Surrogate-model predictions

ML-HSE06 predicts that the Cd_Ga-Y_In complex in InGaZnO4 (space group P2/m) (an ordered alloy) has a binding energy of the complex formed via Cd_Ga(-1) + Y_In(0) → Cd_Ga–Y_In(-1) of 0.04 eV.

ML-HSE06 predicts that a nearest-neighbor pair of Sc at a Si site and Al at a C site in 4H-SiC (space group P63mc) has a charge-conserving binding energy for Al_C(-1) + Sc_Si(-1) → Al_C–Sc_Si(-2) of -0.89 eV.

surrogate HSE06 gives interstitial K next to interstitial O in wurtzite AlN (space group P63mc) a binding energy (positive if they attract) (K_i(+1) + O_i(0) → K_i–O_i(+1)) of 0.58 eV.

ML-predicted HSE06 gives a complex of Ag on the Si site and Al on the Si site in silicon an energy gain upon Ag_Si(0) + Al_Si(-1) → Ag_Si–Al_Si(-1) of 0.75 eV.

ML-estimated HSE06 gives a Cu_i interstitial paired with interstitial F in sapphire (Al2O3) a complex binding energy for total charge 0 of 0.82 eV.

estimated HSE06 gives interstitial C next to interstitial vanadium (V, which isn't a vacancy) in C (space group Fd-3m) a binding energy (positive if they attract) (C_i(-1) + vanadium_i(0) → C_i–vanadium_i(-1)) of 5.56 eV.

ML-HSE06 gives a nearest-neighbor pair of interstitial Ni and a Lu atom occupying a Hf site in hafnon (HfSiO4) a binding energy evaluated at the valence band's top of 1.23 eV.

surrogate HSE06 predicts that Se replacing a Ge atom next to a C interstitial in germanium has a binding energy (positive if they attract) (Fermi level at mid-gap) of 0.81 eV.